Estimates from a network trained on simulations

| Crystal | Symmetry | System | Functional | Remark | Predicted gap at face [eV] |
|---|---|---|---|---|---|
| NaLa2AsO6 | #14 | (010)-oriented surface | ML-r²SCAN | - | 3.46 |
| MgSnF6 | R-3 | (11-20) surface | ML-r²SCAN | - | 4.87 |
| thulium mercury sulfide (Tm2HgS4) | #62 | (100)-oriented surface | ML-r²SCAN | 4f levels left out | 2.01 |
| CuMg2BS4 | #82 | (100)-oriented surface | ML-r²SCAN | - | 1.87 |
| strontium tantalum fluoride (SrTaF7) | #11 | (10-1)-oriented surface | ML-r²SCAN | - | 5.92 |
| HoVO4 | I41/amd | (001) surface | ML-r²SCAN | 4f levels left out | 3.00 |
| lithium strontium bismuth oxide (Li3Sr2BiO6) | #70 | (010)-oriented surface | ML-r²SCAN | - | 1.62 |
| Be6SiO8 | Pnma | (102) surface | ML-r²SCAN | - | 6.01 |
| silver mercury indium sulfide (AgHg2InS4) | #121 | (110)-oriented surface | ML-r2SCAN+rVV10 | - | 0.24 |
| copper tungsten oxide (CuWO4) | #2 | (010)-oriented surface | ML-r²SCAN | - | 0.92 |
| sodium manganese oxide (Na5MnO4) | #31 | (230)-oriented surface | ML-r2SCAN+U | - | 1.07 |
| CuAsSe2 | #62 | (100)-oriented surface | ML-r2SCAN+rVV10 | - | 0.28 |